# Approximate values from a learned model for materials that may not exist (not first-principles results)

When amorphous (Al2O3)0.471(CaO)0.279(SiO2)0.25 is calculated with ML-r²SCAN+rVV10 (remark: a learned potential made the glass), the volumetric mass density is 2.89 g cm⁻³.
When a dilute Al impurity in tungsten (W) is calculated with ML-r²SCAN, the solution energy E_sol (elemental solute reference) is 0.02 eV.